Task: estimate the ML-HSE06 + SOC result for the InAs₀.₃₁₂₅Sb₀.₆₈₇₅–AlAs₀.₀₆₂₅Sb₀.₉₃₇₅ heterointerface, coherently strained to (001)-oriented In₀.₃₇₅Al₀.₆₂₅As (remark: this method failed a lab check).
Answer: electron barrier from the first layer into the second 0.58 eV

Task: estimate the ML-HSE06 + SOC result for the In₀.₀₆₂₅Al₀.₉₃₇₅P–In₀.₅₆₂₅Al₀.₁₂₅Ga₀.₃₁₂₅As₀.₅P₀.₅ heterointerface, coherently strained to (110)-oriented Ge (remark: this method failed a lab check).
Answer: electron barrier from the first layer into the second 0.07 eV

Q: What does ML-HSE06 + SOC give for the Al₀.₂₅Ga₀.₇₅As₀.₂₅Sb₀.₇₅–In₀.₈₇₅Al₀.₁₂₅As heterointerface, coherently strained to (001)-oriented GaSb (remark: this method failed a lab check)?
A: The electron barrier from the first layer into the second is -0.68 eV.

Task: estimate the ML-HSE06 + SOC result for the In₀.₃₇₅Ga₀.₆₂₅As₀.₁₂₅Sb₀.₈₇₅–AlAs₀.₄₃₇₅Sb₀.₅₆₂₅ heterointerface, coherently strained to (001)-oriented InP (remark: this method failed a lab check).
Answer: electron barrier from the first layer into the second 0.26 eV

Q: What does ML-HSE06 + SOC give for the In₀.₀₆₂₅Ga₀.₉₃₇₅As₀.₈₁₂₅P₀.₁₈₇₅–Al₀.₆₂₅Ga₀.₃₇₅As₀.₅₆₂₅Sb₀.₄₃₇₅ heterointerface, coherently strained to (110)-oriented Si₀.₅Ge₀.₅ (remark: this method failed a lab check)?
A: The electron barrier from the first layer into the second is -0.15 eV.

Q: What does ML-HSE06 + SOC give for the In₀.₂₅Ga₀.₇₅As–Al₀.₆₈₇₅Ga₀.₃₁₂₅As₀.₆₈₇₅Sb₀.₃₁₂₅ heterointerface, coherently strained to (001)-oriented GaAs (remark: this method failed a lab check)?
A: The electron barrier from the first layer into the second is 0.45 eV.

Q: What does ML-HSE06 + SOC give for the MgS₀.₆₂₅Se₀.₃₇₅–In₀.₀₆₂₅Al₀.₈₁₂₅Ga₀.₁₂₅As₀.₆₂₅Sb₀.₃₇₅ heterointerface, coherently strained to (001)-oriented AlAs (remark: this method failed a lab check)?
A: The electron barrier from the first layer into the second is -0.12 eV.

Task: estimate the ML-HSE06 + SOC result for the ZnS₀.₃₇₅Se₀.₂₅Te₀.₃₇₅–InAs heterointerface, coherently strained to (001)-oriented InAs (remark: this method failed a lab check).
Answer: electron barrier from the first layer into the second -0.89 eV

Task: estimate the ML-HSE06 + SOC result for InAs0.75P0.25/In0.1875Al0.8125Sb on InP0.625Sb0.375(001) (remark: this method failed a lab check).
Answer: electron barrier from the first layer into the second 1.31 eV

Q: What does ML-HSE06 + SOC give for In0.75Al0.1875Ga0.0625As/In0.25Al0.6875Ga0.0625As0.9375P0.0625 on InAs(001) (remark: this method failed a lab check)?
A: The electron barrier from the first layer into the second is 0.65 eV.

Task: estimate the ML-HSE06 + SOC result for In0.9375Ga0.0625P/MgSe on InP(001) (remark: this method failed a lab check).
Answer: electron barrier from the first layer into the second 0.80 eV

Q: What does ML-HSE06 + SOC give for Si0.40625Ge0.5625Sn0.03125/GaAs0.625P0.125Sb0.25 on GaAs(001) (remark: this method failed a lab check)?
A: The electron barrier from the first layer into the second is 0.19 eV.

Q: What does ML-HSE06 + SOC give for the In₀.₉₃₇₅Al₀.₀₆₂₅As₀.₅₆₂₅P₀.₄₃₇₅–Al₀.₇₅Ga₀.₂₅As₀.₅Sb₀.₅ heterointerface, coherently strained to (001)-oriented InP (remark: this method failed a lab check)?
A: The electron barrier from the first layer into the second is 0.88 eV.

Q: What does ML-HSE06 + SOC give for the AlAs₀.₇₅P₀.₂₅–Al₀.₁₂₅Ga₀.₈₇₅As₀.₉₃₇₅Sb₀.₀₆₂₅ heterointerface, coherently strained to (001)-oriented GaAs (remark: this method failed a lab check)?
A: The electron barrier from the first layer into the second is 0.09 eV.

Task: estimate the ML-HSE06 + SOC result for Ge/Zn0.9375Mg0.0625Se on GaAs0.8125Sb0.1875(110) (remark: this method failed a lab check).
Answer: electron barrier from the first layer into the second 0.18 eV

Q: What does ML-HSE06 + SOC give for In0.1875Ga0.8125P0.8125Sb0.1875/In0.0625Al0.125Ga0.8125P on Zn0.75Cd0.25Se(001) (remark: this method failed a lab check)?
A: The electron barrier from the first layer into the second is -0.17 eV.

Task: estimate the ML-HSE06 + SOC result for In0.5625Ga0.4375As/MgS0.5Se0.1875Te0.3125 on InP(001) (remark: this method failed a lab check).
Answer: electron barrier from the first layer into the second 1.20 eV

Q: What does ML-HSE06 + SOC give for the In₀.₁₈₇₅Al₀.₇₅Ga₀.₀₆₂₅As–Al₀.₃₇₅Ga₀.₆₂₅P heterointerface, coherently strained to (001)-oriented GaAs (remark: this method failed a lab check)?
A: The electron barrier from the first layer into the second is -0.25 eV.

Q: What does ML-HSE06 + SOC give for Al0.375Ga0.625As/In0.625Al0.375As0.375P0.625 on GaAs(001) (remark: this method failed a lab check)?
A: The electron barrier from the first layer into the second is -0.12 eV.

Q: What does ML-HSE06 + SOC give for the MgS₀.₃₇₅Se₀.₆₂₅–In₀.₈₇₅Ga₀.₁₂₅As₀.₈₇₅Sb₀.₁₂₅ heterointerface, coherently strained to (001)-oriented GaSb (remark: this method failed a lab check)?
A: The electron barrier from the first layer into the second is -1.31 eV.

Q: What does ML-HSE06 + SOC give for the In₀.₁₂₅Ga₀.₈₇₅As–In₀.₈₁₂₅Ga₀.₁₈₇₅As₀.₁₈₇₅P₀.₈₁₂₅ heterointerface, coherently strained to (001)-oriented InP (remark: this method failed a lab check)?
A: The electron barrier from the first layer into the second is 0.15 eV.

Task: estimate the ML-HSE06 + SOC result for the In₀.₈₁₂₅Ga₀.₁₈₇₅As–AlAs₀.₁₈₇₅Sb₀.₈₁₂₅ heterointerface, coherently strained to (110)-oriented GaSb (remark: this method failed a lab check).
Answer: electron barrier from the first layer into the second 1.44 eV

Task: estimate the ML-HSE06 + SOC result for the InAs₀.₃₇₅P₀.₆₂₅–In₀.₂₅Al₀.₇₅As₀.₆₂₅P₀.₃₇₅ heterointerface, coherently strained to (001)-oriented Hg₀.₂₅Mg₀.₇₅Se (remark: this method failed a lab check).
Answer: electron barrier from the first layer into the second 0.55 eV

Q: What does ML-HSE06 + SOC give for the In₀.₂₅Al₀.₇₅N–Al₀.₁₂₅Ga₀.₈₇₅N heterointerface, coherently strained to (0001)-oriented GaN (remark: this method failed a lab check)?
A: The electron barrier from the first layer into the second is 0.07 eV.

Q: What does ML-HSE06 + SOC give for the In₀.₅Ga₀.₅As–GaAs₀.₃₇₅Sb₀.₆₂₅ heterointerface, coherently strained to (001)-oriented InP (remark: this method failed a lab check)?
A: The electron barrier from the first layer into the second is 0.51 eV.

Q: What does ML-HSE06 + SOC give for the InAs–In₀.₈₇₅Ga₀.₁₂₅As₀.₁₂₅P₀.₈₇₅ heterointerface, coherently strained to (001)-oriented GaSb (remark: this method failed a lab check)?
A: The electron barrier from the first layer into the second is 0.41 eV.

Q: What does ML-HSE06 + SOC give for the MgS₀.₅Te₀.₅–In₀.₄₃₇₅Ga₀.₅₆₂₅As heterointerface, coherently strained to (001)-oriented GaSb (remark: this method failed a lab check)?
A: The electron barrier from the first layer into the second is -1.48 eV.

Task: estimate the ML-HSE06 + SOC result for the In₀.₅₆₂₅Ga₀.₄₃₇₅As₀.₉₃₇₅P₀.₀₆₂₅–Si₀.₈₇₅Ge₀.₁₂₅ heterointerface, coherently strained to (001)-oriented Si₀.₅Ge₀.₅ (remark: this method failed a lab check).
Answer: electron barrier from the first layer into the second -0.11 eV

Q: What does ML-HSE06 + SOC give for the Mg₀.₁₂₅Zn₀.₈₇₅O–AlN heterointerface, coherently strained to (101̄0)-oriented ZnO (remark: this method failed a lab check)?
A: The electron barrier from the first layer into the second is 1.34 eV.

Q: What does ML-HSE06 + SOC give for Al0.5625Ga0.4375As0.875P0.125/ZnSe0.8125Te0.1875 on GaAs(001) (remark: this method failed a lab check)?
A: The electron barrier from the first layer into the second is -0.22 eV.

Task: estimate the ML-HSE06 + SOC result for the In₀.₈₁₂₅Ga₀.₁₈₇₅As₀.₈₁₂₅P₀.₁₈₇₅–InAs₀.₀₆₂₅P₀.₉₃₇₅ heterointerface, coherently strained to (001)-oriented GaSb (remark: this method failed a lab check).
Answer: electron barrier from the first layer into the second 0.35 eV

Q: What does ML-HSE06 + SOC give for the GaAs–GaP₀.₂₅Sb₀.₇₅ heterointerface, coherently strained to (110)-oriented InAs (remark: this method failed a lab check)?
A: The electron barrier from the first layer into the second is 0.65 eV.